amorphous Zn47Mg27Si13Hf13 oxide
functional: ML-r2SCAN+rVV10
remark: a learned potential made the glass
mass density ρm: 5.2 g cm⁻³

amorphous Ta76Bi24 oxide
functional: ML-r2SCAN+rVV10
remark: a learned potential made the glass
mass density ρm: 8.0 g cm⁻³